Au2S4SiSr (space group C2221), carriers: electrons | ML-HSE06 with spin-orbit coupling where it matters, over all directions | mean electron mass 0.35 m_e
Sr6Hf5Se17 (space group Pmn21) | ML-HSE06 | predicted band gap 0.86 eV
ScTi8O6 (space group P2/m) | ML-r2SCAN | energy of formation -2.35 eV/atom
GeSbSe homobilayer | ML-r2SCAN+rVV10 (remark: this method failed a lab check) | work of separation 0.292 J/m²
BaBe3Sr2Te6 (space group P63/m) | ML-r2SCAN+rVV10 | predicted band gap 1.92 eV
Pm-3m Pd3Sn(100)/I41/a AgTcO4(001) interface | ML-r2SCAN+rVV10 (remark: this method failed a lab check) | work of separation 1.34 J/m²
KNaNi2O4 (space group P21/c) | ML-HSE06 | predicted band gap 2.36 eV
Al2Ga2Yb (space group I4/mmm) | ML-r2SCAN | energy of formation -0.45 eV/atom
a-Ti–Zr–Al–O (26.8 at.% Ti, 3.7 at.% Zr, 3.4 at.% Al and 66.1 at.% O) | ML-r2SCAN (remark: a learned potential made the glass) | static dielectric constant 27.8
CoMnSc2O6 (space group P21/c), at 300 K | ML-r2SCAN+U | isotopically pure lattice thermal conductivity 4.1 W/(m K)
GeNiSe3 (space group C2/m) | ML-HSE06 | electronic permittivity 7.88
Ca2GeN4Sn (space group Pc), temperature: 300 | ML-r2SCAN | mean lattice thermal conductivity with one isotope of each element at 300 K by the Boltzmann equation in r2SCAN 12.8 W/(m K)
AsAuGe2 (space group R-3m) | ML-r2SCAN | plasma frequency 7.30 eV
amorphous Te30In18S52 | ML-r2SCAN+rVV10 (remark: a learned potential made the glass) | density 4.54 g/cm³
F3NY2 (space group P-4m2) | ML-r2SCAN | hole mass 1.77 m_e
I4/mmm MoSi2(001) on P-3m1 BaMg2Bi2(0001) | ML-r2SCAN+rVV10 with HSE06 band edges (remark: this method failed a lab check) | electron barrier 0.44 eV
a-SiAsSbTe (atomic ratio Si:As:Sb:Te = 10:32:20:38) | ML-r2SCAN+D3 (remark: a learned potential made the glass) | formation energy 0.06 eV/atom
Sn4AsP7S2O14 (space group P2/m), at 300 K | ML-r2SCAN | isotopically pure lattice thermal conductivity 0.92 W/(m K)
C17Cs10Cl4N2 (space group P-1) | ML-r2SCAN+rVV10 | hole mass 6.9 m_e
Be2MgN8Si4Zn (space group Pc) | ML-HSE06+D3 | energy of formation -1.25 eV/atom
fcc zinc, isolated Mg impurity | ML-r2SCAN | heat of solution from its element 0.01 eV
Sr6TaZn3CoO13 (space group R3m), (01-15) surface | ML-r2SCAN | ionization energy 3.62 eV
Ag2O12P4Se4TaY (space group P-1), Ta_i | ML-DD-RSH-CAM (remark: further charges may be stable) | transition level above valence band (+1/0) 2.63 eV
NiIr2 (space group I4/mmm), (110) surface | ML-PBEsol | work function 5.38 eV